Task: estimate the ML-r²SCAN shifted to the HSE06 gap result for Co2MgYO6 in No. 15.
Answer: direct absorption edge (α = 10 μm⁻¹) 2.61 eV

Q: What does ML-r²SCAN give for Sr2MgSn8 in C2/m?
A: The real part of the dielectric function at 633 nm is -4.6.

Q: What does ML-r²SCAN give for Pt4ScCa in No. 216?
A: The −ε1/ε2 at 633 nm is 0.10.

Q: What does ML-r²SCAN+rVV10 give for MnTe in F-43m?
A: The width of the widest forbidden frequency range between phonon bands is 37 cm^-1.

Task: estimate the ML-r²SCAN result for the (20-1) surface of Co3(AsO4)2 in C2/c.
Answer: isotropic part of the surface stress tensor (positive for tension) 0.16 N/m

Q: What does ML-r²SCAN+U shifted to the HSE06 gap give for Rh3AlP4O16 in No. 6?
A: The long-wavelength birefringence is 0.077.

Q: What does ML-r²SCAN+rVV10 give for SrCaN in No. 12?
A: The total solar absorptance of an opaque surface is 69.0 %.

Q: What does ML-r²SCAN give for Ba2Zn7In6Ga7 in R3m?
A: The shear-wave speed cs is 1.90 km/s.